Estimates for ideal, clean interfaces

ML-estimated r²SCAN+rVV10 gives L12 ThRh3(100)/cubic LuMg(100) a W_sep of 4.89 J m⁻².

ML-estimated r²SCAN+rVV10 gives P63/mcm Nb5N6(0001) on Pm-3m MgAu(110) a W_sep of 2.04 J m⁻².

ML-estimated r²SCAN+rVV10 gives orthorhombic TiSi(210)/A15 Cr3Si(100) a W_sep of 3.6 J m⁻².

ML-estimated r²SCAN+rVV10 gives Rh(001) on SnO(001) (litharge structure) (remark: this method failed a lab check: a work of adhesion's change between two substrates) a W_sep of 2.38 J m⁻².

ML-estimated r²SCAN+rVV10 gives L12 CuAu3(110)/columbite CaNb2O6(100) (remark: this method failed a lab check: work of separation) a W_sep of 0.96 J m⁻².

ML-estimated r²SCAN+rVV10 predicts that Pm-3m LaMg(110) on I4mm Pb2ZrTiO6(100) [perovskite (110)] (remark: this method failed a lab check: work of separation) has a W_sep of 2.99 J m⁻².

ML-estimated r²SCAN+rVV10 gives Pmmn Ag3Sn(100) on P63/mmc Tl(0001) a W_sep of 1.16 J m⁻².

ML-estimated r²SCAN+rVV10 predicts that P63/mmc Nb2GaC(0001) on R-3c LaCuO3(11-20) has a W_sep of 6.37 J m⁻².

ML-estimated r²SCAN+rVV10 gives β′-NbRu(101)/hexagonal WC(10-10) a W_sep of 5.23 J m⁻².

ML-estimated r²SCAN+rVV10 predicts that Ta(110) bonded to Sn-terminated SrSnO3(010) (orthorhombic perovskite structure) (remark: this method failed a lab check: a work of adhesion's change between two substrates) has a W_sep of 3.89 J m⁻².

ML-estimated r²SCAN+rVV10 gives rhombohedral Bi(0001)/orthorhombic Nb2B3(111) a W_sep of 1.47 J m⁻².

ML-estimated r²SCAN+rVV10 gives Pm-3m VIr3(100) on P-3m1 TiTe2(0001) a W_sep of 2.1 J m⁻².

ML-estimated r²SCAN+rVV10 gives P63/mmc GaSe(0001) on P-4m2 HgCdTe2(112) [zincblende (110)] a W_sep of 0.2 J m⁻².

ML-estimated r²SCAN+rVV10 predicts that Pm-3m ZrRh3(110) on Pmn21 WTe2(001) has a W_sep of 1.77 J m⁻².

ML-estimated r²SCAN+rVV10 gives rhombohedral ZrCl2(0001)/cubic KMgF3(100) a W_sep of 0.22 J m⁻².

ML-estimated r²SCAN+rVV10 predicts that cubic YN(100)/rhombohedral BaTiF6(11-20) has a W_sep of 0.75 J m⁻².

ML-estimated r²SCAN+rVV10 predicts that tetragonal BaHI(001)/rhombohedral ScAlCO(01-12) has a W_sep of 0.26 J m⁻².

ML-estimated r²SCAN+rVV10 predicts that hexagonal HfB2(10-11)/cubic SrTiO3(110) (remark: this method failed a lab check: work of separation) has a W_sep of 1.78 J m⁻².

ML-estimated r²SCAN+rVV10 predicts that P63/mmc Nb2AlC(0001) on Fm-3m GdSb(100) has a W_sep of 3.07 J m⁻².

ML-estimated r²SCAN+rVV10 predicts that NiAl(110) bonded to Mo2C(101) (ζ-Fe2N structure) (remark: this method has passed no lab check, and failed one on pairs that react) has a W_sep of 3.21 J m⁻².

ML-estimated r²SCAN+rVV10 gives P6422 TaSi2(0001) on P4/mcc NbTe4(111) a W_sep of 1.7 J m⁻².

ML-estimated r²SCAN+rVV10 predicts that tetragonal CuInSe2(110)/cubic Rb2Te(110) has a W_sep of 0.57 J m⁻².

ML-estimated r²SCAN+rVV10 gives orthorhombic Ru5Si3(110)/cubic NaCl(110) (remark: this method failed a lab check: work of separation) a W_sep of 1 J m⁻².

ML-estimated r²SCAN+rVV10 gives tetragonal FePt(101)/tetragonal W5Si3(110) a W_sep of 4.07 J m⁻².

ML-estimated r²SCAN+rVV10 predicts that hexagonal CdS(11-20)/cubic BeS(100) has a W_sep of 1.19 J m⁻².

ML-estimated r²SCAN+rVV10 gives cubic ScSe(100)/bcc W(110) a W_sep of 1.96 J m⁻².

ML-estimated r²SCAN+rVV10 gives orthorhombic Nb2B3(010)/hexagonal GaN(10-10) (remark: this method failed a lab check: work of separation) a W_sep of 2.82 J m⁻².

ML-estimated r²SCAN+rVV10 predicts that orthorhombic Bi2GeO5(100)/orthorhombic AlInN2(010) [wurtzite (10-10)] has a W_sep of 1.51 J m⁻².

ML-estimated r²SCAN+rVV10 predicts that stannite Cu2CdSnTe4(101)/orthorhombic CaSO4(100) has a W_sep of 0.22 J m⁻².

ML-estimated r²SCAN+rVV10 predicts that Zn(0001) on CdF2(110) (fluorite structure) (remark: this method failed a lab check: a work of adhesion's change between two substrates) has a W_sep of 0.88 J m⁻².

ML-estimated r²SCAN+rVV10 predicts that C15 LuIr2(111)/CsCl-type TbZn(111) has a W_sep of 4.56 J m⁻².

ML-estimated r²SCAN+rVV10 predicts that cubic Sc3InN(100)/tetragonal CuAlS2(110) (remark: this method failed a lab check: work of separation) has a W_sep of 1.7 J m⁻².